Rough figures, taken from calculations and perturbed at random

When the B_C-B_C pair in 4H-SiC is calculated with approximate HSE06, the association energy for B_C(0) + B_C(+1) → B_C–B_C(+1) is 1.05 eV.

We ran approximate HSE06 on Mg on Al's site next to Ti on Al's site in α-Al2O3 [R-3c] and found that its fixed-charge binding energy for Mg_Al(-1) + Ti_Al(-1) → Mg_Al–Ti_Al(-2) is -0.51 eV.

We ran approximate HSE06 on the nearest-neighbour pair of an extra Ni atom between lattice sites and a single P atom replacing Si in diamond cubic Si and found that its energy gain upon P_Si(+1) + Ni_i(0) + e⁻ → P_Si–Ni_i(0) is 0.03 eV.

When In on Hf's site next to S on O's site in monoclinic HfO2 is calculated with approximate HSE06 (remark: a level of In_Hf–S_O may be missing), the complex binding energy, In_Hf(-1) + S_O(+2) → In_Hf–S_O(+1) is 0.74 eV.

When the Ga monovacancy with substitutional Zn on the Ga site as its nearest neighbour in β-Ga2O3 is calculated with approximate HSE06 (remark: Zn_Ga–v_Ga(-3) may not be converged; Zn_Ga–v_Ga can rearrange into a lower defect; the host may rearrange around v_Ga(-2); v_Ga can rearrange into a lower defect), the energy released by the reaction Zn_Ga(-1) + v_Ga(-2) → Zn_Ga–v_Ga(-3) is -0.31 eV.